Estimates, from a fitted model

# ML-estimated characteristic Debye temperature [K]; ML-estimated Knoop hardness [GPa]; ML-estimated total thermal conductivity [W/(m K)]; ML-estimated elastic modulus [GPa]
Ti0.49V0.51 = 269 3.07 19.5 80
Ca3AlHO4 (I4/mcm) = 606 7.7 3.77 161
SiAu2 = 189 3.27 26.5 88
Ti1.94Sn1.06Ni2 = 375 9.4 8.5 182
Sr11Ir10 = 173 2.99 9.0 68
Cs5SnP3 = 127 1.45 0.62 18.8
Cd2Sn = 176 1.13 37.8 43.3
Li0.3TaS1.6Se0.4 (P6_3/mmc) = 241 4.34 2.97 97